Estimated by a model fitted to DFT

With surrogate HSE06, we obtain for Si on Zr's site next to interstitial C in HfZrO4 (Pc) (an ordered alloy) a binding energy of the neutral pair of 1.79 eV.
Calculations on the Si_S-Ta_W complex in bulk 2H-WS2 with surrogate HSE06 yield a binding energy (positive if they attract) (between neutral defects) of 0.23 eV.
With ML-HSE06, we obtain for P on Ge's site next to Te on Ge's site in diamond-cubic Ge (Fd-3m) a binding energy (positive if they attract) (P_Ge(+1) + Te_Ge(+2) + e⁻ → P_Ge–Te_Ge(+2)) of -0.26 eV.
With ML-predicted HSE06, we obtain for the 1NN complex of one Al atom in place of a host Ga atom with a single Si atom replacing As in zinc-blende GaAs a binding energy with the Fermi level at mid-gap of -0.1 eV.
Calculations on the Fe_i-O_i pair in zinc-blende SiGe (an ordered alloy) with ML-estimated HSE06 yield a binding energy (positive if they attract) (Fermi level at the valence band's top) of 0.41 eV.
Calculations on a nearest-neighbor pair of an extra, interstitial hydrogen atom and copper in place of one strontium atom in antiferrodistortive SrTiO3 with ML-predicted HSE06 yield a binding energy (positive if they attract) (Cu_Sr(0) + H_i(+1) → Cu_Sr–H_i(+1)) of 0.5 eV.
Calculations on the 1NN complex of Ge at a site normally held by Si with an interstitial K atom in 4H-SiC (P63mc) with ML-HSE06 yield a binding energy with the Fermi level at the conduction band's bottom of 0.07 eV.
Calculations on the nearest-neighbour pair of one In atom in place of a host Al atom and the Cl_O substitutional defect in corundum (Al2O3) with ML-predicted HSE06 yield a binding energy at E_F = mid-gap of 0.19 eV.
Calculations on a single Cl interstitial next to P substituting for Ga in wurtzite GaN with ML-predicted HSE06 yield a binding energy with pair and constituents neutral of 1.81 eV.
Calculations on the S-on-Si substitution paired with an interstitial Na atom at nearest-neighbour distance in c-Si with ML-HSE06 yield a binding energy of the complex formed via S_Si(0) + Na_i(+1) → S_Si–Na_i(+1) of 0.68 eV.
Calculations on interstitial Cu next to interstitial O in baddeleyite-type HfO2 with surrogate HSE06 yield a binding energy (positive if they attract) (Cu_i(+1) + O_i(-2) → Cu_i–O_i(-1)) of 0.92 eV.
With ML-estimated HSE06, we obtain for an oxygen interstitial beside zinc replacing a silicon atom in α-quartz SiO2 (P3221) an energy released by the reaction Zn_Si(-2) + O_i(0) → Zn_Si–O_i(-2) of 0.29 eV.
With ML-estimated HSE06, we obtain for a complex of a Na atom occupying a Zr site and Ta on the Zr site in monoclinic ZrO2 (P21/c) a binding energy (positive if they attract) (Na_Zr(-1) + Ta_Zr(+1) → Na_Zr–Ta_Zr(0)) of 0.33 eV.
Calculations on a Sc_Zn substitution next to the Zn vacancy in wurtzite ZnO with ML-predicted HSE06 yield a binding energy of the -1 complex of 1.15 eV.
Calculations on interstitial Fe next to interstitial H in zinc-blende BN with ML-HSE06 yield a binding energy for Fe_i(+1) + H_i(0) → Fe_i–H_i(+1) of 1.62 eV.
Calculations on the nearest-neighbour pair of an empty In lattice site and one B atom in place of a host In atom in zinc-blende InP with ML-predicted HSE06 yield a complex binding energy, B_In(0) + v_In(0) → B_In–v_In(0) of 0.16 eV.
With ML-predicted HSE06, we obtain for a single Na interstitial paired with Ti substituting for Al at nearest-neighbour distance in wurtzite AlN a binding energy (positive if they attract) (Ti_Al(-1) + Na_i(+1) + e⁻ → Ti_Al–Na_i(-1)) of 1.21 eV.
Calculations on the F_O substitutional defect and Sn substituting for La on neighbouring sites in hexagonal La2O3 with surrogate HSE06 yield a reaction energy gain for F_O(+1) + Sn_La(-3) → F_O–Sn_La(-2) of 0.74 eV.
With surrogate HSE06, we obtain for a K_Ge substitution paired with a P atom occupying a Ge site in quartz-type GeO2 a charge-conserving binding energy for K_Ge(0) + P_Ge(+1) → K_Ge–P_Ge(+1) of 1.39 eV.
Calculations on Ge substituting for Mg with one Ba atom in place of a host Mg atom as its nearest neighbour in rock-salt MgO with ML-HSE06 yield a binding energy for all-neutral constituents of 0.28 eV.
Calculations on Be at a site normally held by Hf immediately neighbouring Mg occupying one Si site in zircon-type HfSiO4 with ML-predicted HSE06 yield an energy lowering upon pairing, Be_Hf(-2) + Mg_Si(-2) → Be_Hf–Mg_Si(-4) of -1.06 eV.
With ML-HSE06, we obtain for the Cr interstitial directly beside one Ga atom in place of a host O atom in sinoite (Si2N2O) a binding energy of the -2 complex of 1.85 eV.
With ML-estimated HSE06, we obtain for a nearest-neighbor pair of a F interstitial and O replacing a Se atom in 2H-WSe2 (P63/mmc) a binding energy for O_Se(0) + F_i(-1) → O_Se–F_i(-1) of 0.27 eV.
With ML-HSE06, we obtain for a nearest-neighbor pair of a strontium atom occupying a carbon site and beryllium at a carbon site in cubic diamond (C) a binding energy (positive if they attract) (Be_C(-1) + Sr_C(0) → Be_C–Sr_C(-1)) of 5.51 eV.